ML-r2SCAN predicts that Mg2SnS3 in P-3m1 has a non-SOC r2SCAN band gap of 1.0 eV.
ML-r2SCAN predicts that Rb3Na2NpO6 in C2/m has a non-SOC r2SCAN band gap of 1.5 eV.
ML-r2SCAN gives C10H6Cl3NO2S in P-1 a non-SOC r2SCAN band gap of 3.2 eV.
ML-r2SCAN predicts that MoO2(TeO3) in Cc has a non-SOC r2SCAN band gap of 2.5 eV.
ML-r2SCAN predicts that CaSrNF in R3m has a non-SOC r2SCAN band gap of 2.2 eV.
ML-r2SCAN gives SrAcBeBiH6 in P-1 a non-SOC r2SCAN band gap of 1.3 eV.
ML-r2SCAN predicts that RbAuCrO4 in Imma has a non-SOC r2SCAN band gap of 1.5 eV.
ML-r2SCAN predicts that Tl2GeIBrCl2 in I4mm has a non-SOC r2SCAN band gap of 1.5 eV.
ML-r2SCAN gives CoSn2SbO8 in Cmmm a non-SOC r2SCAN band gap of 1.1 eV.
ML-r2SCAN gives MgThN2 in R-3m a non-SOC r2SCAN band gap of 1.9 eV.
ML-r2SCAN gives Sr2SnSe4 in Pnma a non-SOC r2SCAN band gap of 2.2 eV.
ML-r2SCAN gives La2Pd2S5 in C2/m a non-SOC r2SCAN band gap of 0.6 eV.
ML-r2SCAN predicts that NaKTiO3 in C2/c has a non-SOC r2SCAN band gap of 4.1 eV.
ML-r2SCAN predicts that CdAlSbSe in Pca21 has a non-SOC r2SCAN band gap of 1.4 eV.
ML-r2SCAN predicts that RbCaVS4 in P21/m has a non-SOC r2SCAN band gap of 1.6 eV.
ML-r2SCAN gives Ba4PbO5 in I4 a non-SOC r2SCAN band gap of 2.8 eV.
ML-r2SCAN gives Cs4HCl2F in P2/m a non-SOC r2SCAN band gap of 3.8 eV.
ML-r2SCAN gives KZnI2 in Pnc2 a non-SOC r2SCAN band gap of 2.8 eV.
ML-r2SCAN predicts that V3CdGa2Te12Se6 in C2/m has a non-SOC r2SCAN band gap of 0.3 eV.
ML-r2SCAN gives SrLaGa3O7 in Pbcm a non-SOC r2SCAN band gap of 3.8 eV.
ML-r2SCAN gives C11H13N5 in C2/c a non-SOC r2SCAN band gap of 3.2 eV.
ML-r2SCAN predicts that AgErS2 in Cc (remark: 4f levels left out) has a non-SOC r2SCAN band gap of 1.8 eV.
ML-r2SCAN predicts that AuCoPtS4 in R3m has a non-SOC r2SCAN band gap of 0.6 eV.
ML-r2SCAN gives NaZn2ReN4 in Pmn21 a non-SOC r2SCAN band gap of 2.3 eV.
ML-r2SCAN gives Mg3Sn2As4 in C2/c a non-SOC r2SCAN band gap of 0.6 eV.
ML-r2SCAN gives Ge2P2Se5 in P-3m1 a non-SOC r2SCAN band gap of 0.5 eV.
ML-r2SCAN gives Li2HfTe3 in P21/c a non-SOC r2SCAN band gap of 0.5 eV.
ML-r2SCAN gives Ge17H23Cl2N3O2Zn in P1 a non-SOC r2SCAN band gap of 2.4 eV.
ML-r2SCAN predicts that C4H11Np9O8 in P-1 has a non-SOC r2SCAN band gap of 0.5 eV.
ML-r2SCAN gives Rb2TeSn2Se4 in C2/m a non-SOC r2SCAN band gap of 0.8 eV.
ML-r2SCAN predicts that Hf3H16Cd2N2O14Se3 in P-1 has a non-SOC r2SCAN band gap of 4.4 eV.
ML-r2SCAN predicts that Ag3Y3ZrS8 in R-3m has a non-SOC r2SCAN band gap of 1.7 eV.